Estimated by a model fitted to DFT

We ran ML-r2SCAN+rVV10 on Cr5B3(001) [I4/mcm] deposited on KLaO2(10-14) [R-3m] (remark: this method failed a lab check: work of separation) and found that its work of separation is 1.33 J/m².
When Pd3S(110) [Cmcm] deposited on Ga2Se3(010) [Cc] is calculated with ML-r2SCAN+rVV10 (remark: this method failed a lab check: work of separation), the work of separation is 1.5 J/m².
When SrHg(111) [Pm-3m] deposited on Nb5Si3(101) [I4/mcm] is calculated with ML-r2SCAN+rVV10, the work of separation is 2.05 J/m².
We ran ML-r2SCAN+rVV10 on ZrSi2(001) [Cmcm] deposited on Mo3B2(100) [P4/mbm] and found that its work of separation is 4.38 J/m².
We ran ML-r2SCAN+rVV10 on La(0001) [P63/mmc] deposited on C(100) [Fd-3m] (remark: this method failed a lab check: work of separation) and found that its work of separation is 5.18 J/m².
When Pm-3m Sr3SnO(100) on P213 PdGa(100) is calculated with ML-r2SCAN+rVV10, the work of separation is 1.95 J/m².
When P6422 TaSi2(0001) on P63mc CdS(0001)B is calculated with ML-r2SCAN+rVV10 (remark: this method failed a lab check: work of separation), the work of separation is 1.52 J/m².
We ran ML-r2SCAN+rVV10 on GaSb(110) [F-43m] deposited on ScNiBi(110) [F-43m] and found that its work of separation is 1.95 J/m².
When Im-3m Cs(110) on Fd-3m C(110) is calculated with ML-r2SCAN+rVV10 (remark: this method failed a lab check: work of separation), the work of separation is 1.13 J/m².
When Ni3Sn4(001) [C2/m] deposited on ZrCoBi(100) [F-43m] is calculated with ML-r2SCAN+rVV10 (remark: this method failed a lab check: work of separation), the work of separation is 2.2 J/m².
When YSi(001) [Cmcm] deposited on LiCoO2(0001) [R-3m] is calculated with ML-r2SCAN+rVV10 (remark: this method failed a lab check: work of separation), the work of separation is 1.06 J/m².
When Pd2B(010) [Pnnm] deposited on IrGe(011) [Pnma] is calculated with ML-r2SCAN+rVV10, the work of separation is 2.27 J/m².
We ran ML-r2SCAN+rVV10 on Ti2O(0001) [P-3m1] deposited on GeO2(101) [P42/mnm] (remark: this method failed a lab check: work of separation) and found that its work of separation is 6.88 J/m².
When P63/mcm Zr5Ge3(10-10) on P63/mmc Zr(0001) is calculated with ML-r2SCAN+rVV10, the work of separation is 3.58 J/m².
We ran ML-r2SCAN+rVV10 on Hf2Ge(211) [I4/mcm] deposited on WSi2(101) [I4/mmm] and found that its work of separation is 3.6 J/m².
We ran ML-r2SCAN+rVV10 on P63/mmc Ti2GaC(0001) on P6/mmm CoSn(0001) and found that its work of separation is 4.93 J/m².
We ran ML-r2SCAN+rVV10 on W(100) [Pm-3n] deposited on Nd2O2Se(0001) [P-3m1] (remark: this method failed a lab check: work of separation) and found that its work of separation is 2.1 J/m².
When Im-3m V(110) on I4/mcm Mo2B(001) is calculated with ML-r2SCAN+rVV10, the work of separation is 5.62 J/m².
When Nb5B6(010) [Cmmm] deposited on TiRe(110) [Pm-3m] is calculated with ML-r2SCAN+rVV10, the work of separation is 4.87 J/m².
When Ir(111) [Fm-3m] deposited on Ta2Si(112) [I4/mcm] is calculated with ML-r2SCAN+rVV10, the work of separation is 5.38 J/m².
We ran ML-r2SCAN+rVV10 on I4/m Nb5Se4(110) on Pm-3m TbHg(100) and found that its work of separation is 1.96 J/m².
When Ta(110) [Im-3m] deposited on Ti3Se4(10-10) [P63/m] is calculated with ML-r2SCAN+rVV10, the work of separation is 2.19 J/m².
We ran ML-r2SCAN+rVV10 on Al(111) on YTaO4(−111) (M′-fergusonite structure) (remark: this method failed a lab check: a work of adhesion's change between two substrates) and found that its work of separation is 0.9 J/m².
When R-3m RbLuO2(10-14) on R-3m TlErS2(0001) is calculated with ML-r2SCAN+rVV10, the work of separation is 0.41 J/m².